WNb3S8(20-25) surface (R3m, no. 160)
functional: ML-r2SCAN+rVV10
work function: 5.74 eV

Fe2NiBe (P4/nmm)
functional: ML-r2SCAN, quasi-harmonic to first order
mean linear thermal expansion at 300 K by r2SCAN: 11.0 10⁻⁶/K

GaInLa2O6 (R-3, no. 148)
functional: ML-DFT-r2SCAN
static permittivity: 29.5

Si9ZnP2 (P4/mmm, no. 123)
functional: ML-DFT-r2SCAN
plasma frequency: 2.52 eV

junction between In0.25Al0.3125Ga0.4375N and Al0.8125Ga0.1875N on Al0.25Ga0.75N(0001)
functional: ML-HSE06+SOC
remark: this method failed a lab check
hole barrier from the first layer into the second: 0.59 eV

Mo2ErSbO9 (C2/c, no. 15)
functional: ML-DFT-HSE06
electronic permittivity: 3.69

amorphous Hf55Mg21La16Zr8 oxide
functional: ML-r2SCAN+rVV10
remark: a learned potential made the glass
density: 7.62 g/cm³

ZrSi2(010)/BaO(100)
functional: ML-r2SCAN+rVV10 with HSE06 band edges
remark: this method failed a lab check
electron barrier: 0.21 eV